Surrogate-model predictions

Calculations on a complex of Ni substituting for In and B substituting for In in cubic In2O3 with ML-predicted hybrid DFT (HSE06) (remark: shallow levels aren't counted) yield a (+/0) donor level above the valence band of 0.95 eV.

With ML-estimated DFT (r2SCAN), we obtain for Se(i) migration in GeO2 [P3_121] (α-quartz, charge state -2) a migration barrier of 0.56 eV.